| Compound | Functional | Remark | Result |
|---|---|---|---|
| junction between SiGe (Ge fraction 0.0625) and AlPSb (Sb fraction 0.4375) grown on Si(001) | ML-HSE06 + SOC | this method failed a lab check | VBO (Si0.9375Ge0.0625 − AlP0.5625Sb0.4375) -0.4 eV |
| junction between SiGe (Ge fraction 0.90625) and AlGaAs (Al fraction 0.1875) grown on In0.0625Ga0.9375As(001) | ML-HSE06 + SOC | this method failed a lab check | VBO (Si0.09375Ge0.90625 − Al0.1875Ga0.8125As) 0.6 eV |
| AlAs/In0.75Al0.25As0.0625P0.9375 on GaAs(001) | ML-HSE06 + SOC | this method failed a lab check | VBO (AlAs − In0.75Al0.25As0.0625P0.9375) -0.1 eV |
| AlAs0.0625P0.9375/In0.375Al0.625As0.25P0.75 on GaAs(110) | ML-HSE06 + SOC | this method failed a lab check | VBO (AlAs0.0625P0.9375 − In0.375Al0.625As0.25P0.75) -0.2 eV |
| junction between CdSe and Zn0.375Cd0.25Mg0.375Se grown on ZnTe(001) | ML-HSE06 + SOC | this method failed a lab check | VBO (CdSe − Zn0.375Cd0.25Mg0.375Se) 0.2 eV |
| junction between InAlP (In fraction 0.25) and In0.25Al0.75As0.3125P0.6875 grown on GaP(001) | ML-HSE06 + SOC | this method failed a lab check | VBO (In0.25Al0.75P − In0.25Al0.75As0.3125P0.6875) -0.3 eV |
| Si0.875Sn0.125/Si0.71875Ge0.28125 on Si0.93Ge0.07(110) | ML-HSE06 + SOC | this method failed a lab check | VBO (Si0.875Sn0.125 − Si0.71875Ge0.28125) 0.2 eV |
| junction between In0.625Al0.375As0.4375Sb0.5625 and AlGaSb (Al fraction 0.3125) grown on In0.125Al0.875Sb(001) | ML-HSE06 + SOC | this method failed a lab check | VBO (In0.625Al0.375As0.4375Sb0.5625 − Al0.3125Ga0.6875Sb) -0.3 eV |
| junction between AlGaN (Al fraction 0.375) and MgZnO (Mg fraction 0.0625) grown on GaN(0001) | ML-HSE06 + SOC | this method failed a lab check | VBO (Al0.375Ga0.625N − Mg0.0625Zn0.9375O) -0.3 eV |
| AlSb/In0.8125Ga0.1875As0.75P0.25 on InP(001) | ML-HSE06 + SOC | this method failed a lab check | VBO (AlSb − In0.8125Ga0.1875As0.75P0.25) 0.5 eV |
| junction between AlAs and In0.5625Al0.125Ga0.3125P grown on GaAs(110) | ML-HSE06 + SOC | this method failed a lab check | VBO (AlAs − In0.5625Al0.125Ga0.3125P) 0.0 eV |
| Si0.90625Sn0.09375/GaAs0.4375P0.5625 on GaP0.875Sb0.125(001) | ML-HSE06 + SOC | this method failed a lab check | VBO (Si0.90625Sn0.09375 − GaAs0.4375P0.5625) 0.3 eV |
| junction between SiGe (Ge fraction 0.65625) and SiGe (Ge fraction 0.0625) grown on GaAs(110) | ML-HSE06 + SOC | this method failed a lab check | VBO (Si0.34375Ge0.65625 − Si0.9375Ge0.0625) 0.3 eV |
| junction between AlAsP (P fraction 0.625) and AlAsP (P fraction 0.8125) grown on GaP(001) | ML-HSE06 + SOC | this method failed a lab check | VBO (AlAs0.375P0.625 − AlAs0.1875P0.8125) 0.2 eV |
| junction between AlGaSb (Al fraction 0.375) and AlGaSb (Al fraction 0.625) grown on GaSb(110) | ML-HSE06 + SOC | this method failed a lab check | VBO (Al0.375Ga0.625Sb − Al0.625Ga0.375Sb) 0.1 eV |
| junction between ZnCdSe (Zn fraction 0.1875) and InGaAs (In fraction 0.6875) grown on GaSb(001) | ML-HSE06 + SOC | this method failed a lab check | VBO (Zn0.1875Cd0.8125Se − In0.6875Ga0.3125As) -0.8 eV |
| junction between GaPSb (Sb fraction 0.875) and InP grown on In0.75Al0.25As(001) | ML-HSE06 + SOC | this method failed a lab check | VBO (GaP0.125Sb0.875 − InP) 0.9 eV |
| junction between In0.25Al0.1875Ga0.5625As and Al0.6875Ga0.3125As0.5Sb0.5 grown on GaP(110) | ML-HSE06 + SOC | this method failed a lab check | VBO (In0.25Al0.1875Ga0.5625As − Al0.6875Ga0.3125As0.5Sb0.5) -0.4 eV |
| junction between InAlP (In fraction 0.625) and AlAsP (P fraction 0.75) grown on GaAs0.625P0.375(001) | ML-HSE06 + SOC | this method failed a lab check | VBO (In0.625Al0.375P − AlAs0.25P0.75) 0.3 eV |
| junction between AlGaSb (Al fraction 0.875) and Al0.875Ga0.125As0.5Sb0.5 grown on GaSb(001) | ML-HSE06 + SOC | this method failed a lab check | VBO (Al0.875Ga0.125Sb − Al0.875Ga0.125As0.5Sb0.5) 0.2 eV |
| junction between InGaAs (In fraction 0.125) and AlAsSb (Sb fraction 0.75) grown on AlP0.625Sb0.375(001) | ML-HSE06 + SOC | this method failed a lab check | VBO (In0.125Ga0.875As − AlAs0.25Sb0.75) -0.4 eV |
| junction between Zn0.3125Cd0.6875S0.25Se0.5625Te0.1875 and GaSb grown on AlP0.1875Sb0.8125(001) | ML-HSE06 + SOC | this method failed a lab check | VBO (Zn0.3125Cd0.6875S0.25Se0.5625Te0.1875 − GaSb) -1.3 eV |
| junction between InGaAs (In fraction 0.3125) and AlP grown on GaP(001) | ML-HSE06 + SOC | this method failed a lab check | VBO (In0.3125Ga0.6875As − AlP) 1.5 eV |
| junction between InGaAs (In fraction 0.5625) and GaAsSb (Sb fraction 0.125) grown on Ge(110) | ML-HSE06 + SOC | this method failed a lab check | VBO (In0.5625Ga0.4375As − GaAs0.875Sb0.125) 0.0 eV |
| junction between HgZnS (Hg fraction 0.5) and SiSn (Sn fraction 0.09375) grown on Si0.21875Ge0.78125(110) | ML-HSE06 + SOC | this method failed a lab check | VBO (Hg0.5Zn0.5S − Si0.90625Sn0.09375) -1.0 eV |
| In0.4375Ga0.5625As0.4375Sb0.5625/In0.875Ga0.125As0.5625P0.4375 on InP(110) | ML-HSE06 + SOC | this method failed a lab check | VBO (In0.4375Ga0.5625As0.4375Sb0.5625 − In0.875Ga0.125As0.5625P0.4375) 0.8 eV |
| junction between GaAsSb (Sb fraction 0.75) and AlGaSb (Al fraction 0.5625) grown on GaSb(001) | ML-HSE06 + SOC | this method failed a lab check | VBO (GaAs0.25Sb0.75 − Al0.5625Ga0.4375Sb) 0.2 eV |
| junction between MgS0.625Se0.25Te0.125 and InAlAs (In fraction 0.4375) grown on InAs(110) | ML-HSE06 + SOC | this method failed a lab check | VBO (MgS0.625Se0.25Te0.125 − In0.4375Al0.5625As) -1.2 eV |
| junction between InGaAs (In fraction 0.5) and InAlAs (In fraction 0.5625) grown on In0.5625Al0.4375As(001) | ML-HSE06 + SOC | this method failed a lab check | VBO (In0.5Ga0.5As − In0.5625Al0.4375As) 0.2 eV |
| junction between AlAs and InP grown on In0.5Al0.5As(001) | ML-HSE06 + SOC | this method failed a lab check | VBO (AlAs − InP) 0.0 eV |
| junction between InAsP (P fraction 0.1875) and Zn0.8125Cd0.125Mg0.0625Te grown on GaSb(001) | ML-HSE06 + SOC | this method failed a lab check | VBO (InAs0.8125P0.1875 − Zn0.8125Cd0.125Mg0.0625Te) 0.1 eV |
| Zn0.25Mg0.75S0.625Te0.375/Cd0.625Mg0.375Se on GaAs(110) | ML-HSE06 + SOC | this method failed a lab check | VBO (Zn0.25Mg0.75S0.625Te0.375 − Cd0.625Mg0.375Se) 0.3 eV |